Machine-learning estimates, not calculations

Q: What does surrogate r²SCAN+rVV10 give for TiB$_2$(10-11)/LiGa(110)?
A: The W$_{sep}$ is 2.16 J m⁻².

Task: estimate the surrogate r²SCAN+rVV10 result for Ti$_2$C(100)/Au(110).
Answer: W$_{sep}$ 3.08 J m⁻²

Task: estimate the surrogate r²SCAN+rVV10 result for ScGe(010)/tetragonal PbTiO$_3$(100) (remark: this method failed a lab check: work of separation).
Answer: W$_{sep}$ 2.49 J m⁻²

Q: What does surrogate r²SCAN+rVV10 give for Sc$_2$O$_2$S(0001)/SrGa$_2$Te$_4$(010)?
A: The W$_{sep}$ is 0.32 J m⁻².

Q: What does surrogate r²SCAN+rVV10 give for Nb$_5$N$_6$(10-10)/Nb$_3$Se$_4$(10-10)?
A: The W$_{sep}$ is 2 J m⁻².

Q: What does surrogate r²SCAN+rVV10 give for LaFeO$_3$(100)/orthorhombic CaSnO$_3$(001)?
A: The W$_{sep}$ is 3.02 J m⁻².

Q: What does surrogate r²SCAN+rVV10 give for TiAl(101)/YPt$_3$(100)?
A: The W$_{sep}$ is 4.9 J m⁻².

Q: What does surrogate r²SCAN+rVV10 give for CdGeAs$_2$(100)/AlN(0001)B?
A: The W$_{sep}$ is 1.85 J m⁻².

Task: estimate the surrogate r²SCAN+rVV10 result for Fm-3m Ni(111) on Pm-3m ScPd3(100).
Answer: W$_{sep}$ 3.89 J m⁻²

Task: estimate the surrogate r²SCAN+rVV10 result for HfC(100)/Sc$_5$Si$_3$(0001).
Answer: W$_{sep}$ 1.94 J m⁻²

Task: estimate the surrogate r²SCAN+rVV10 result for YNiBi(110)/BaPdS$_2$(110).
Answer: W$_{sep}$ 1.4 J m⁻²

Task: estimate the surrogate r²SCAN+rVV10 result for NbIr(100)/LaBi(100).
Answer: W$_{sep}$ 2.55 J m⁻²

Task: estimate the surrogate r²SCAN+rVV10 result for Sc$_3$InN(100)/Ta$_4$N$_5$(100).
Answer: W$_{sep}$ 3.69 J m⁻²

Q: What does surrogate r²SCAN+rVV10 give for Fe(110)/RuAl$_2$(001) (remark: this method failed a lab check: work of separation)?
A: The W$_{sep}$ is 4.16 J m⁻².

Task: estimate the surrogate r²SCAN+rVV10 result for Nb$_3$Ge(111)/FePt(100).
Answer: W$_{sep}$ 4.76 J m⁻²

Task: estimate the surrogate r²SCAN+rVV10 result for Ti$_2$N(111)/CrSBr(001) (remark: this method failed a lab check: work of separation).
Answer: W$_{sep}$ 0.83 J m⁻²

Task: estimate the surrogate r²SCAN+rVV10 result for ThRh$_3$(100)/Pb(100).
Answer: W$_{sep}$ 2.87 J m⁻²

Task: estimate the surrogate r²SCAN+rVV10 result for Pt(111)/TiAl-ended antiperovskite-structured Ti$_3$AlN(111) (remark: this method has passed no lab check, and failed one on pairs that react).
Answer: W$_{sep}$ 5.85 J m⁻²

Task: estimate the surrogate r²SCAN+rVV10 result for MgF$_2$(100)/Ca$_3$PN(100).
Answer: W$_{sep}$ 0.95 J m⁻²

Task: estimate the surrogate r²SCAN+rVV10 result for Sr(111) on Al-ended Ti3AlC2(0001) (312 MAX structure) (remark: this method has passed no lab check, and failed one on pairs that react).
Answer: W$_{sep}$ 1.6 J m⁻²

Q: What does surrogate r²SCAN+rVV10 give for Pm-3m TiIr3(110) on Pbcm PbO(100) (remark: this method failed a lab check: work of separation)?
A: The W$_{sep}$ is 1.34 J m⁻².

Task: estimate the surrogate r²SCAN+rVV10 result for FeNi$_3$(100)/InSe(0001) (P6$_3$/mmc) (remark: this method failed a lab check: work of separation).
Answer: W$_{sep}$ 1.47 J m⁻²

Task: estimate the surrogate r²SCAN+rVV10 result for VTc(100)/Zr$_3$AlN(021).
Answer: W$_{sep}$ 5.21 J m⁻²

Task: estimate the surrogate r²SCAN+rVV10 result for P-31m BaSb2O6(10-12) on Pnma NaMgF3(101).
Answer: W$_{sep}$ 0.9 J m⁻²